Surrogate-model predictions

We ran ML-estimated r²SCAN+rVV10 on cubic gallium phosphide (110) deposited on cubic iron monosilicide (110) and found that its W_sep is 2.06 J/m2.
When P63/mmc Hf(0001) on I4/mcm Ta2Ni(110) is calculated with ML-estimated r²SCAN+rVV10, the W_sep is 4.64 J/m2.
We ran ML-estimated r²SCAN+rVV10 on monoclinic gadolinium tantalate (001) deposited on cubic cadmium oxide (100) and found that its W_sep is 1.03 J/m2.
We ran ML-estimated r²SCAN+rVV10 on orthorhombic bismuth sulfide (100) deposited on tetragonal magnesium germanium phosphide (110) and found that its W_sep is 0.61 J/m2.
When cubic copper(111) deposited on tetragonal Gd2BiO2(001) is calculated with ML-estimated r²SCAN+rVV10, the W_sep is 2.47 J/m2.
We ran ML-estimated r²SCAN+rVV10 on orthorhombic dicobalt silicide (100) deposited on orthorhombic Gd3GaO6(110) (remark: this method failed a lab check: work of separation) and found that its W_sep is 1.68 J/m2.
We ran ML-estimated r²SCAN+rVV10 on cubic PrMg2(100) deposited on tetragonal titanium aluminide (001) and found that its W_sep is 2.78 J/m2.
When hexagonal erbium(0001) deposited on cubic ScRh3(111) is calculated with ML-estimated r²SCAN+rVV10, the W_sep is 3.94 J/m2.